At the ML-r2SCAN+rVV10 level, P42/mnm TaO2(100) on P63mc BeSe(11-20) (remark: this method failed a lab check) shows a work of separation W_sep of 0.90 J m-2.
At the ML-r2SCAN meta-GGA level, rhombohedral CaSc2MnTeO9 (R32, #155) shows an electron band mass of 7.6 m_0.
At the ML-r2SCAN+rVV10 with HSE06 band edges level, NiO(100) (Fm-3m) on a LiBr(100) (Fm-3m) substrate shows a valence-band edge of NiO above that of LiBr of 1.01 eV.
According to ML-DFT (PBEsol), tetragonal RaFe2Ge2 (I4/mmm, #139) has a resistivity ρ at 300 K of 87 μΩ cm.
According to ML-r2SCAN with HSE06 band edges, Ni2Ge/GaN(000-1) (remark: this method failed a lab check) has a ΦBn of 1.42 eV.
At the ML-r2SCAN+rVV10 level, tetragonal YTiSb (P4/nmm, #129) shows a plasma frequency ωp of 2.52 eV.
At the ML-r2SCAN+rVV10 level, Pr2O2Se (P-3m1) (temperature: 300) shows an isotopically pure average lattice thermal conductivity at room temperature (r2SCAN, BTE) of 15.7 W m-1 K-1.
At the ML-HSE06 hybrid DFT level, triclinic VZr8Sb3O32 (P1, #1) shows a predicted band gap Eg of 3.77 eV.
According to ML-r2SCAN meta-GGA, tetragonal Yb2AlAs2 (P4/mbm, #127) has a predicted band gap Eg of 0.00 eV.
At the ML-r2SCAN+rVV10 level, Na2In2GeS6 (Cc) shows a modulus of rigidity (G) of 11.3 GPa.
According to ML-r2SCAN meta-GGA, a-MgO-TiO2-Nb2O5 (23.4 mol% TiO2 and 6.4 mol% Nb2O5, balance MgO) (remark: a learned potential made the glass) has a DC dielectric constant of 16.3.
According to ML-r2SCAN meta-GGA, PbSnTe2 (P21/m) has a high-frequency dielectric constant of 21.5.
According to ML-r2SCAN+rVV10 with HSE06 band edges, Ba2ZnBi2(010) (Ibam) on a MoS2(0001) (P63/mmc) substrate has a valence-band edge of Ba2ZnBi2 above that of MoS2 of 1.41 eV.
According to ML-r2SCAN with HSE06 band edges, ZrAg on AlP(001) (remark: this method failed a lab check) has a ΦBn of 0.42 eV.
At the ML-r2SCAN+rVV10 with HSE06 band edges level, YNiSb(110) (F-43m) on a NaInS2(10-14) (R-3m) substrate shows a valence-band edge of YNiSb above that of NaInS2 of 2.35 eV.
According to ML-r2SCAN meta-GGA, a dilute Ti solute in Mo (Im-3m) has a heat of solution with respect to the pure elemental solute of -0.98 eV.
According to ML-r2SCAN with HSE06 band edges, YIn3/O-terminated diamond(001) (remark: this method failed a lab check) has a ΦBn of 3.94 eV.
According to ML-r2SCAN+rVV10, amorphous Sb70Sn30 oxide (remark: a learned potential made the glass) has a mass density (ρ) of 5.97 g/cm3.
At the ML-r2SCAN+rVV10 level, the (100) facet of monoclinic C4H3N5 (P21/c, #14) shows a valence band maximum below the vacuum level of 6.43 eV.
According to ML-r2SCAN+rVV10, the 1L-MoS2/W(110) interface has a rigid work of separation of 1.91 J m-2.
At the ML-HSE06, on the structure from r2SCANh level, LuCuGaO4 (R3m) shows an ε∞ (HSE06) of 4.16.
According to ML-r2SCAN meta-GGA, hexagonal Hf3Ga3Si2Sn2Bi (P63/mmc, #194) has a modulus of rigidity (G) of 44.1 GPa.
At the ML-r2SCAN meta-GGA level, tetragonal Ta2AuSn5 (P4/mmm, #123) shows a modulus of rigidity (G) of 40.8 GPa.
According to ML-G0W0 with spin-orbit coupling, monoclinic Ga2Te2Se (Cc, #9) has a predicted band gap Eg of 1.91 eV.
According to ML-r2SCAN with HSE06 band edges, a P-site vacancy (V_P) in tetragonal Cu4HfP8 (I41/a, #88) (remark: further charges may be stable) has an acceptor ionization energy (0/-1) of 1.01 eV.
At the ML-HSE06 hybrid DFT level, rhombohedral NdScO3 (R-3c, #167) (remark: 4f levels left out) shows a predicted band gap Eg of 5.92 eV.
According to ML-DFT (PBEsol), the (201) facet of monoclinic Ru2Rh (C2/m, #12) has an E_surf of 2.97 J m-2.
According to ML-r2SCAN meta-GGA, tetragonal LuNi2Si2 (I4/mmm, #139) has a plasma frequency ωp of 5.21 eV.
At the ML-r2SCAN meta-GGA level, monoclinic Sc4Bi2AsGe (P2/m, #10) shows a modulus of rigidity (G) of 41.2 GPa.
At the ML-r2SCAN+rVV10 with HSE06 band edges level, Cu3Au(111) on MgO(001) (rock salt type) shows a ΦBn of 3.89 eV.
According to ML-HSE06 hybrid DFT, triclinic K4Rb2Sn3Se6 (P-1, #2) has a predicted band gap Eg of 2.15 eV.
According to ML-r2SCAN meta-GGA, Ge and Ni on each other's sites in cubic BaNi4Ge12 (Im-3, #204) (charge: 0) has an energy required to interchange two atoms on nearby lattice sites of 1.59 eV.